Machine-learning estimates, not calculations

theta-alumina, Ca–Ti defect pair (Ca_Al–Ti_Al) | surrogate DFT-HSE06 (remark: shallow levels aren't counted) | transition level below conduction band (+1/0): 6.13 eV
zinc-blende SiGe [F-43m], H on Ge's site next to a vacancy of Ge, an ordered alloy | ML-estimated DFT-HSE06 (remark: shallow levels aren't counted) | transition level below conduction band (0/-1): 0.91 eV